Predictions of a model fitted to DFT for known or invented materials (not calculations):

Within ML-HSE06+SOC, In0.625Ga0.375Sb/In0.125Al0.875Sb on InP0.5625Sb0.4375(001) (remark: this method failed a lab check) is found to have a valence band lineup (In0.625Ga0.375Sb measured from In0.125Al0.875Sb) of 0.52 eV.